Neural-network predictions for possibly hypothetical materials

Crystal & Symmetry & System & Method & Remark & Result \\
\hline
MgAl3SnP5 & C2221 & temperature: 300 & ML-r²SCAN+rVV10 & - & direction-averaged phonon thermal conductivity of the isotopically pure crystal at 300 K from the Boltzmann transport equation with r2SCAN 27 W/mK \\
melt-quenched amorphous Hf$_{0.73}$Al$_{0.17}$Ti$_{0.1}$O$_{1.915}$ & - & - & ML-r²SCAN+rVV10 & a learned potential made the glass & elastic modulus (E) 149 GPa \\